Within ML-r2SCAN+rVV10, the (100) facet of NbON (Pca2_1, #29) is found to have a VBM depth below vacuum of 7.06 eV.
PoF4 (P41) was studied in ML-r2SCAN+rVV10, where its formation energy per atom equals -2.29 eV/atom.
Within ML-DFT-r2SCAN, crystalline TaAlN2 on amorphous Al2O3 with 7 O/nm² between them (remark: a learned potential made the glass; this method failed a lab check) is found to have an effective workfunction Φ_eff of 4.74 eV.
Within ML-r2SCAN and r2SCAN+rVV10, MgIn2SiP4 (Pc, #7) is found to have an ε_s of 11.1.
NbBa on an Al2O3 substrate was studied in ML-DFT-r2SCAN (remark: a learned potential made the glass; this method failed a lab check), where its effective workfunction Φ_eff equals 3.26 eV.
PuF2I2 (Cmmm, #65) was studied in ML-r2SCAN+rVV10, where its formation energy per atom equals -2.51 eV/atom.
the Al0.125Ga0.875As0.1875Sb0.8125/AlAs heterojunction grown on In0.375Al0.625As(001) was studied in ML-HSE06 with spin–orbit coupling (remark: this method failed a lab check), where its conduction band offset E_c(AlAs) − E_c(Al0.125Ga0.875As0.1875Sb0.8125) equals -0.28 eV.
Y6RhP2Se3 (C2/m) was studied in ML-DFT-r2SCAN, where its estimated energy gap equals 0.00 eV.